Estimates for ideal, clean interfaces

Calculations on Pm-3m TiRe (110)/Pbcn Rh2S3 (010) with ML-r2SCAN+rVV10 (remark: this method failed a lab check: work of separation) yield a work of separation per unit area of 4.05 J/m2.